Y3Hf6TlGa2Fe6 (P4/mmm) by ML-r2SCAN (remark: probably metallic, and in good metals electrons carry most of the heat) → κ_min 0.676 W m-1 K-1
Sc12Mn3Al12Ge8Ir (Cmcm, no. 63) by ML-r2SCAN (remark: probably metallic, and in good metals electrons carry most of the heat) → κ_min 1.16 W m-1 K-1
tantalum tin telluride Ta14SnTe8 (P41, no. 76) by ML-r2SCAN (remark: probably metallic, and in good metals electrons carry most of the heat) → κ_min 0.424 W m-1 K-1
TiRhCu intermetallic (P21/m, no. 11) by ML-r2SCAN (remark: probably metallic, and in good metals electrons carry most of the heat) → κ_min 1.02 W m-1 K-1
LaAgAl intermetallic (Imm2, no. 44) by ML-r2SCAN (remark: probably metallic, and in good metals electrons carry most of the heat) → κ_min 0.546 W m-1 K-1
indium oxide InO (Fm-3m, no. 225) by ML-r2SCAN → κ_min 0.85 W m-1 K-1
Na3Li2Mn3Ni2B5O15 (P-6) by ML-r²SCAN+U → κ_min 1.61 W m-1 K-1
TaGaTeSe (P3m1) by ML-r²SCAN+rVV10 (remark: probably metallic, and in good metals electrons carry most of the heat) → κ_min 0.428 W m-1 K-1
SrRu2SiP (I4mm, no. 107) by ML-r2SCAN (remark: probably metallic, and in good metals electrons carry most of the heat) → κ_min 0.96 W m-1 K-1
barium gold germanide BaAu3Ge (P4/nmm, no. 129) by ML-r2SCAN (remark: probably metallic, and in good metals electrons carry most of the heat) → κ_min 0.390 W m-1 K-1
Ca2PtSn2 intermetallic (C2/m, no. 12) by ML-r2SCAN (remark: probably metallic, and in good metals electrons carry most of the heat) → κ_min 0.524 W m-1 K-1
yttrium niobium nitride YNb2N4 (Cmcm, no. 63) by ML-r2SCAN (remark: probably metallic, and in good metals electrons carry most of the heat) → κ_min 1.93 W m-1 K-1
MgSiB2As2O9 (P21/m, no. 11) by ML-r²SCAN+U → κ_min 1.28 W m-1 K-1
iron platinum silicide FePtSi (Pnma, no. 62) by ML-r2SCAN (remark: probably metallic, and in good metals electrons carry most of the heat) → κ_min 0.91 W m-1 K-1
CeFe4Al12 intermetallic (Im-3, no. 204) by ML-r2SCAN (remark: probably metallic, and in good metals electrons carry most of the heat) → κ_min 1.41 W m-1 K-1
Mg2ScAlCoRh3 (R3m, no. 160) by ML-r2SCAN (remark: probably metallic, and in good metals electrons carry most of the heat) → κ_min 1.10 W m-1 K-1
Mn2GeAlO6 (P1, no. 1) by ML-r²SCAN+U → κ_min 1.98 W m-1 K-1
ZrPtBe intermetallic (Pnma, no. 62) by ML-r2SCAN (remark: probably metallic, and in good metals electrons carry most of the heat) → κ_min 0.83 W m-1 K-1
Y2Ag3Sn (Fmmm) by ML-r2SCAN (remark: probably metallic, and in good metals electrons carry most of the heat) → κ_min 0.553 W m-1 K-1
BaCaAl4 (P-3m1) by ML-r2SCAN (remark: probably metallic, and in good metals electrons carry most of the heat) → κ_min 0.779 W m-1 K-1
Rb5TlF6 (C2/m) by ML-r2SCAN → κ_min 0.446 W m-1 K-1
molybdenum chromium silicide MoCrSi4 (P4/mmm, no. 123) by ML-r2SCAN (remark: probably metallic, and in good metals electrons carry most of the heat) → κ_min 2.14 W m-1 K-1
GaPt2Pd intermetallic (Iba2, no. 45) by ML-r2SCAN (remark: probably metallic, and in good metals electrons carry most of the heat) → κ_min 0.742 W m-1 K-1
zinc manganese chromium selenide Zn3MnCr8Se16 (R3m, no. 160) by ML-r²SCAN+rVV10 → κ_min 0.708 W m-1 K-1
strontium zirconium nitride Sr5ZrN6 (R3m, no. 160) by ML-r2SCAN → κ_min 0.88 W m-1 K-1
yttrium chromium selenide Y6CrSe8 (Fm-3m, no. 225) by ML-r2SCAN (remark: probably metallic, and in good metals electrons carry most of the heat) → κ_min 0.643 W m-1 K-1
Zr4NiGa (Fmm2) by ML-r2SCAN (remark: probably metallic, and in good metals electrons carry most of the heat) → κ_min 0.692 W m-1 K-1
Ca2Al3 intermetallic (Cmcm, no. 63) by ML-r2SCAN (remark: probably metallic, and in good metals electrons carry most of the heat) → κ_min 0.89 W m-1 K-1
Ba2(BO3)Cl (P-3m1, no. 164) by ML-r2SCAN → κ_min 0.658 W m-1 K-1
Na2Cu2F7 (Imma) by ML-r²SCAN+U → κ_min 1.15 W m-1 K-1
lithium yttrium silicide LiY4Si3 (I4/mcm, no. 140) by ML-r2SCAN (remark: probably metallic, and in good metals electrons carry most of the heat) → κ_min 0.86 W m-1 K-1
Hf3WC4 (Cmmm) by ML-r2SCAN (remark: probably metallic, and in good metals electrons carry most of the heat) → κ_min 1.54 W m-1 K-1